1. Mo$_{5}$Ge$_{4}$ (molybdenum germanide) [Pnma, no. 62], (102) face: ML-DFT (PBEsol) work function 4.60 eV
2. amorphous Si$_{0.7}$Er$_{0.3}$O$_{1.35}$N$_{0.34}$ in contact with 4H-SiC: ML-r²SCAN with hybrid band edges (remark: a learned potential made the glass; this method failed a lab check; 4f levels left out) electron barrier 1.87 eV
3. zirconium (0001) on top of lanthanum phosphate (010): ML-r²SCAN+rVV10 (remark: this method failed a lab check) work of separation 1.20 J/m²
4. ruthenium (0001) on top of lanthanum gallate (120): ML-r²SCAN+rVV10 with HSE06 band edges electron barrier 2.49 eV
5. ScHf$_{8}$TiN$_{12}$ (scandium hafnium titanium nitride) [P2/m, no. 10], (10-1) face: ML-r2SCAN meta-GGA work function 2.53 eV
6. amorphous Hf$_{0.9}$Lu$_{0.1}$O$_{1.95}$ in contact with 4H-SiC: ML-r²SCAN with hybrid band edges (remark: a learned potential made the glass; this method failed a lab check) electron barrier 0.83 eV
7. CuAs$_{2}$ (copper arsenide) [P2$_{1}$/c, no. 14], diffusion of interstitial copper, path: the easiest: ML-HSE06 on a learned potential's paths migration barrier 0.32 eV
8. melt-quenched amorphous Al$_{0.56}$Hf$_{0.44}$O$_{x}$N$_{y}$ (N/(N+O) = 0.11): ML-r2SCAN meta-GGA (remark: a learned potential made the glass) static dielectric constant 13.9
9. melt-quenched amorphous Sr$_{0.55}$Ti$_{0.39}$Te$_{0.06}$O$_{1.45}$: ML-r²SCAN+rVV10 (remark: a learned potential made the glass) formation energy -3.23 eV/atom
10. tetragonal CuIr4La2B4 [P4/m]: ML-r2SCAN meta-GGA phonon-limited resistivity at 300 K 57 μΩ cm
11. In$_{2}$SnSe (indium tin selenide) [I-42d, no. 122]: ML-r²SCAN+rVV10 mean linear thermal expansion at 300 K 7.0 ppm/K
12. In0.5Ga0.5As/Al0.3125Ga0.6875As0.625Sb0.375 on GaAs(110): ML-HSE06+SOC (remark: this method failed a lab check) electron barrier from the first layer into the second 0.50 eV
13. F$_{8}$GePb$_{2}$ [C2/m, no. 12]: ML-r²SCAN+U energy of formation -2.66 eV/atom
14. CsInSnCl$_{6}$ (cesium indium tin chloride) [P312, no. 149]: ML-r²SCAN+rVV10 hole mass 16.8 m_e
15. melt-quenched amorphous Al$_{0.53}$Si$_{0.41}$Y$_{0.06}$O$_{1.705}$: ML-r2SCAN meta-GGA (remark: a learned potential made the glass) formation energy -3.07 eV/atom
16. film of YCu$_{2}$ on 4H-SiC (000-1): ML-r2SCAN meta-GGA interface energy 1.18 J/m²